Machine-learning estimates, not calculations

## orthorhombic Bi2SiO5(100) deposited on cubic SiGe(110)
ML-predicted r2SCAN+rVV10 results
work of interfacial separation: 2.08 J m-2

## orthorhombic Cu3Sn(100) deposited on rhombohedral As(0001)
ML-predicted r2SCAN+rVV10 results
work of interfacial separation: 0.86 J m-2

## tetragonal TiAlN2(110) [rock salt (100)] deposited on hexagonal AuSn(10-10)
ML-predicted r2SCAN+rVV10 results
work of interfacial separation: 0.99 J m-2

## hexagonal NiAs(10-10) deposited on orthorhombic Sc2Te3(001)
ML-predicted r2SCAN+rVV10 results
remark: this method failed a lab check: work of separation
work of interfacial separation: 0.52 J m-2

## tetragonal ThOSe(001) deposited on rhombohedral NaHoS2(10-14)
ML-predicted r2SCAN+rVV10 results
work of interfacial separation: 0.62 J m-2

## cubic TiRu(110) deposited on cubic Pd13Te3(100)
ML-predicted r2SCAN+rVV10 results
work of interfacial separation: 4.04 J m-2

## trigonal PtSe2(0001) deposited on cubic GaN(100)
ML-predicted r2SCAN+rVV10 results
remark: this method failed a lab check: work of separation
work of interfacial separation: 1.24 J m-2

## I4/mmm TaNi2(001) on Pm-3m TbMg(110)
ML-predicted r2SCAN+rVV10 results
work of interfacial separation: 3.35 J m-2

## cubic Fe3Si(111) deposited on cubic LaH2(111)
ML-predicted r2SCAN+rVV10 results
work of interfacial separation: 2.58 J m-2

## P212121 ZnO2H2(001) on Fd-3m ZnAl2S4(100)
ML-predicted r2SCAN+rVV10 results
work of interfacial separation: 1.52 J m-2

## cubic VN(100) deposited on tetragonal TaO2(110)
ML-predicted r2SCAN+rVV10 results
work of interfacial separation: 1.3 J m-2

## monoclinic TaSe3(10-1) deposited on hexagonal GaN(0001)A
ML-predicted r2SCAN+rVV10 results
remark: this method failed a lab check: work of separation
work of interfacial separation: 0.84 J m-2

## hexagonal TaSi2(0001) deposited on hexagonal FeSn(0001)
ML-predicted r2SCAN+rVV10 results
work of interfacial separation: 4.16 J m-2

## rhombohedral PdCoO2(0001) deposited on SiC(110) [F-43m]
ML-predicted r2SCAN+rVV10 results
remark: this method failed a lab check: work of separation
work of interfacial separation: 4.74 J m-2

## rhombohedral Ni3C(11-23) deposited on cubic Li(110)
ML-predicted r2SCAN+rVV10 results
work of interfacial separation: 2.51 J m-2

## film of Ca(001) on MoO2(010)
ML-predicted r2SCAN+rVV10 results
remark: this method has passed no lab check, and failed one on pairs that react
work of separation (WoS): 2.63 J m-2

## hexagonal Re(10-11) deposited on orthorhombic Pd7Se4(010)
ML-predicted r2SCAN+rVV10 results
work of interfacial separation: 3.64 J m-2

## tetragonal TaAs(103) deposited on SiO2(100) [P41212]
ML-predicted r2SCAN+rVV10 results
remark: this method failed a lab check: work of separation
work of interfacial separation: 1.51 J m-2

## P63/mmc Os(0001) on Pnma YCuS2(100)
ML-predicted r2SCAN+rVV10 results
remark: this method failed a lab check: work of separation
work of interfacial separation: 1.97 J m-2

## hexagonal Be(0001) deposited on cubic TlBr(110)
ML-predicted r2SCAN+rVV10 results
remark: this method failed a lab check: work of separation
work of interfacial separation: 0.45 J m-2

## tetragonal Ba3In2O6(001) deposited on tetragonal ZnAl2Te4(100)
ML-predicted r2SCAN+rVV10 results
work of interfacial separation: 0.27 J m-2

## P42/nmc Nb4O5(201) on Pm-3m Ba3SnO(111)
ML-predicted r2SCAN+rVV10 results
work of interfacial separation: 1.67 J m-2

## hexagonal MoN(10-10) deposited on rhombohedral LaCuO2(01-12)
ML-predicted r2SCAN+rVV10 results
remark: this method failed a lab check: work of separation
work of interfacial separation: 1.35 J m-2

## trigonal SrZn2P2(0001) deposited on tetragonal CaCrO4(101)
ML-predicted r2SCAN+rVV10 results
work of interfacial separation: 0.67 J m-2